Neural-network predictions for known or invented materials (not simulated directly)

When Sr2CaAl2As4 (space group C2/m) is calculated with ML-r2SCAN and r2SCAN+rVV10, the static dielectric constant is 16.4.
We ran ML-r2SCAN+U and HSE06 on Ba2MnWO6 (space group Fm-3m) and found that its static dielectric constant is 29.1.
When Mg2Si2Sb3P (space group C2) is calculated with ML-r2SCANh, the static dielectric constant is 11.4.
When Ba7SrCa4P16 (space group P43212) is calculated with ML-r2SCAN and r2SCAN+rVV10, the static dielectric constant is 16.3.
When Ba3SmInS6 (space group R-3c) is calculated with ML-r2SCAN and r2SCAN+rVV10, the static dielectric constant is 14.6.
We ran ML-HSEsol on Zn2P2O7 (space group P-1) and found that its static dielectric constant is 8.6.
We ran ML-DFT (r2SCAN) on Ge2UTeO8 (space group P21/c) and found that its static dielectric constant is 11.8.
We ran ML-r2SCAN+U and HSE06 on Li2CdF4 (space group Cmmm) and found that its static dielectric constant is 8.6.
We ran ML-r2SCAN+U and HSE06 on melilite-type Sr2CoGe2O7 and found that its static dielectric constant is 9.4.
We ran ML-DFT (r2SCAN) on Th2Sb3MoN3O8 (space group C2/c) and found that its static dielectric constant is 22.7.
When Sr6AcAl(BO3)6 (space group R3) is calculated with ML-r2SCAN+U and HSE06, the static dielectric constant is 10.8.
We ran ML-DFT (r2SCAN) on Rb5ErMo4O16 (space group P2/c) and found that its static dielectric constant is 8.2.